{"formula": "Ca3Mg2Zn", "sg": "No. 123", "case": "(101)-oriented surface", "xc": "ML-r²SCAN", "WF [eV]": 3.00}
{"formula": "56.2Ta2O5–31.2HfO2–12.5SiO2 glass (mol%)", "xc": "ML-r²SCAN+rVV10", "remark": "a learned potential made the glass", "volumetric mass density [g/cm³]": 7.42}
{"formula": "BaCa3Pt", "sg": "No. 31", "case": "(210)-oriented surface", "xc": "ML-r²SCAN", "surface energy σ [J/m2]": 0.47}
{"formula": "strontium oxide (001) with a beryllium(0001) overlayer", "xc": "ML-r²SCAN+rVV10", "remark": "this method failed a lab check", "work of separation [J/m2]": 0.81}
{"formula": "Cu18SnGe3AsAu4", "sg": "No. 143", "case": "(10-11)-oriented surface", "xc": "ML-RPBE", "RPBE adsorption energy of N [eV]": 1.27}
{"formula": "ordered Ga0.5Al0.5As", "sg": "No. 122", "case": "antisite arsenic on the aluminum sublattice", "xc": "ML-r²SCAN with HSE06 band edges", "remark": "further charges may be stable", "donor level (0/+1) above Ev [eV]": 0.99}
{"formula": "77.3TeO2–17.2Sc2O3–5.5La2O3 glass (mol%)", "xc": "ML-HSE", "remark": "a learned potential made the glass", "predicted Eg (with band tails) [eV]": 3.79}
{"formula": "Na2SiTeSe2", "sg": "Cmc21", "case": "(110) surface", "xc": "ML-r²SCAN+rVV10", "surface energy σ [J/m2]": 0.31}